Machine-learning estimates, not calculations

| compound | functional | work of separation [J/m²] |
|---|---|---|
| cubic PaN(100)/cubic Mo$_3$Al$_2$C(100) junction | surrogate r²SCAN+rVV10 | 3.2 |